Estimated by a model fitted to DFT

1. Pa-3 RuS2(100) on Pca21 Bi2MoO6(100): ML-estimated r2SCAN+rVV10 work of interfacial separation 0.81 J m-2
2. P6₃mc CdSe(10-10) grown on P-3m1 SrMg₂N₂(0001): ML-estimated r2SCAN+rVV10 work of interfacial separation 0.69 J m-2
3. P6₃/mcm Ti₅Si₃(10-11) grown on Fdd2 Ag₂O₃(110): ML-estimated r2SCAN+rVV10 (remark: this method failed a lab check: work of separation) work of interfacial separation 8.27 J m-2
4. Pm-3m FeNi₃(110) grown on I4/mcm CuAl₂(110): ML-estimated r2SCAN+rVV10 work of interfacial separation 4.19 J m-2
5. P-31c Ti₃O(10-10) grown on P6₃mc AlN(10-10): ML-estimated r2SCAN+rVV10 (remark: this method failed a lab check: work of separation) work of interfacial separation 3.02 J m-2
6. Al₂O₃(11−20) (corundum type) with a Bi(0001) overlayer: ML-estimated r2SCAN+rVV10 (remark: this method failed a lab check: a work of adhesion's change between two substrates) work of separation (WoS) 0.37 J m-2
7. F-43m NiMnSb(100) grown on Fm-3m PbTe(100): ML-estimated r2SCAN+rVV10 (remark: this method failed a lab check: work of separation) work of interfacial separation 1.53 J m-2
8. Im-3m W(110) grown on Pnma Sb₂S₃(100): ML-estimated r2SCAN+rVV10 (remark: this method failed a lab check: work of separation) work of interfacial separation 2.39 J m-2
9. CrB-structured YSi(111) with a Be(0001) overlayer: ML-estimated r2SCAN+rVV10 (remark: this method has passed no lab check, and failed one on pairs that react) work of separation (WoS) 2.1 J m-2
10. I4/mmm TaNi₂(001) grown on Fm-3m BaF₂(110): ML-estimated r2SCAN+rVV10 (remark: this method failed a lab check: work of separation) work of interfacial separation 0.71 J m-2
11. P6/mmm TaB₂(10-11) grown on I4/mmm Sm₂O₂Te(101): ML-estimated r2SCAN+rVV10 (remark: this method failed a lab check: work of separation) work of interfacial separation 1.13 J m-2
12. P4/nmm BiOBr(001) grown on Cmcm InI(111): ML-estimated r2SCAN+rVV10 work of interfacial separation 0.25 J m-2
13. Fm-3m LuS(100) on P63/mmc La(0001): ML-estimated r2SCAN+rVV10 work of interfacial separation 1.59 J m-2
14. P4/mbm V3B2(110) on Pnma LaScO3(001): ML-estimated r2SCAN+rVV10 (remark: this method failed a lab check: work of separation) work of interfacial separation 2.66 J m-2
15. R-3c NaNO3(10-11) on P21 HfZrO4(102) [ferroelectric hafnia (210)]: ML-estimated r2SCAN+rVV10 work of interfacial separation 0.95 J m-2
16. Ca-terminated orthorhombic perovskite-structured CaZrO₃(010) with a CuPd(110) overlayer: ML-estimated r2SCAN+rVV10 (remark: this method failed a lab check: a work of adhesion's change between two substrates) work of separation (WoS) 1.18 J m-2
17. I4/mmm In(101) grown on Cmcm Ta₃N₅(110): ML-estimated r2SCAN+rVV10 (remark: this method failed a lab check: work of separation) work of interfacial separation 0.91 J m-2
18. P6₃/mmc Co(0001) grown on Pm-3m PrCd(111): ML-estimated r2SCAN+rVV10 work of interfacial separation 2.9 J m-2
19. Im-3m Mo(110) grown on Pnnm RuSb₂(010): ML-estimated r2SCAN+rVV10 (remark: this method failed a lab check: work of separation) work of interfacial separation 2.96 J m-2
20. I4₁/a ZrGeO₄(112) grown on P4₂/nmc HfO₂(101): ML-estimated r2SCAN+rVV10 work of interfacial separation 3.12 J m-2
21. zabuyelite-structured Li₂CO₃(001) with a Cu₃Au(111) overlayer: ML-estimated r2SCAN+rVV10 (remark: this method failed a lab check: a work of adhesion's change between two substrates) work of separation (WoS) 0.52 J m-2
22. Hf-terminated orthorhombic perovskite-structured SrHfO₃(010) with a Na(110) overlayer: ML-estimated r2SCAN+rVV10 (remark: this method failed a lab check: a work of adhesion's change between two substrates) work of separation (WoS) 0.72 J m-2
23. AgMg(110) on YB-ended YB2(11−21) (aluminium diboride structure): ML-estimated r2SCAN+rVV10 (remark: this method has passed no lab check, and failed one on pairs that react) work of separation (WoS) 1.94 J m-2
24. P63/mmc Mg(10-11) on Pnma BaBr2(001): ML-estimated r2SCAN+rVV10 (remark: this method failed a lab check: work of separation) work of interfacial separation 0.32 J m-2
25. R-3m RbLaS₂(10-14) grown on Fm-3m Na₂Te(110): ML-estimated r2SCAN+rVV10 work of interfacial separation 0.38 J m-2
26. cubic perovskite-structured SrMoO₃(110) with an Al(001) overlayer: ML-estimated r2SCAN+rVV10 (remark: this method has passed no lab check, and failed one on pairs that react) work of separation (WoS) 1.96 J m-2
27. Pm-3m SrHg(110) grown on I4/mmm Tb₂O₂Te(103): ML-estimated r2SCAN+rVV10 (remark: this method failed a lab check: work of separation) work of interfacial separation 1.06 J m-2
28. Pm-3n V₃Si(100) grown on I4/mcm Hf₂Si(001): ML-estimated r2SCAN+rVV10 work of interfacial separation 4.41 J m-2
29. P6₃/mmc AgAlO₂(10-10) grown on Cmcm SnSe(111): ML-estimated r2SCAN+rVV10 work of interfacial separation 0.49 J m-2
30. Fm-3m LaTe(100) on Fd-3m Si(110): ML-estimated r2SCAN+rVV10 (remark: this method failed a lab check: work of separation) work of interfacial separation 1.68 J m-2
31. I-42d CuInSe₂(101) grown on I4/mmm Rb₂HgO₂(001): ML-estimated r2SCAN+rVV10 work of interfacial separation 0.21 J m-2
32. C2/m Ni₃Sn₄(20-1) grown on Pnma Ir₂Si(001): ML-estimated r2SCAN+rVV10 work of interfacial separation 3.07 J m-2